Machine-learning estimates, not calculations

ML-HSE06 gives C on B's site next to Ca on B's site in h-BN [P63/mmc] an E_bind for EF at the CBM (isolated defects minus complex) of 0.61 eV.